Compound & Symmetry & Case & Functional & Surface energy [J/m²] \\
\hline
CaZr2N4 & Fd-3m, no. 227 & (1 1 0)-oriented surface & ML-r²SCAN & 1.10 \\
LuZr2 & P6/mmm, no. 191 & (11-22)-oriented surface & ML-r²SCAN & 1.65 \\
C6O3N6 & P21, no. 4 & (1 2 -2)-oriented surface & ML-r2SCAN+rVV10 & 0.15 \\
Sc12Nb15Al19Pd3Pt2 & R3m & (11-20) surface & ML-r2SCAN+rVV10 & 2.14 \\
BaCoPtGe2 & P3m1, no. 156 & (10-12)-oriented surface & ML-r²SCAN & 0.79 \\
Li(NH3)At & P21, no. 4 & (1 0 0)-oriented surface & ML-r²SCAN & 0.10 \\
Yb3SnO & Pm-3m, no. 221 & (1 1 0)-oriented surface & ML-r²SCAN & 1.16 \\
Ba16GeO17 & P21/m & (110) surface & ML-r2SCAN+rVV10 & 0.57 \\
Sn4O7F & Imm2, no. 44 & (1 0 3)-oriented surface & ML-r²SCAN & 0.70 \\
PrMnCoB4N2 & P4/mbm & (100) surface & ML-r²SCAN & 1.97 \\
ZnTl2P & R-3m, no. 166 & (12-32)-oriented surface & ML-r2SCAN+rVV10 & 0.41 \\
SrO2 & Pa-3 & (100) surface & ML-r2SCAN+rVV10 & 0.53 \\